Formula & Space group & System & Method & Mean lattice thermal conductivity with one isotope of each element at 300 K by the Boltzmann equation in r2SCAN [W/(m K)] \\
\hline
tetragonal Pr2MoO6 & I4_1/acd & temperature: 300 & ML-r2SCAN meta-GGA & 3.1 \\